Properties predicted by machine learning for possibly hypothetical materials:

P3121 AlPO4(0001) deposited on P-3c1 Mg4Nb2O9(0001)
functional: ML-r2SCAN+rVV10 with HSE06 band edges
valence band discontinuity ΔE_v (positive if higher in AlPO4): -0.18 eV